Surrogate-model predictions

Calculations on CaIn$_{2}$P$_{2}$(0001) [P6$_{3}$/mmc] covered by TaTe$_{2}$(20$\bar{1}$) [C2/m] with surrogate r2SCAN+rVV10 (remark: this method failed a lab check: work of separation) yield a work of separation W$_{sep}$ of 0.98 J m⁻².
Calculations on CaTiO$_{3}$(010) [Pnma] covered by LuRh$_{2}$(100) [Fd$\bar{3}$m] with surrogate r2SCAN+rVV10 (remark: this method failed a lab check: work of separation) yield a work of separation W$_{sep}$ of 2.42 J m⁻².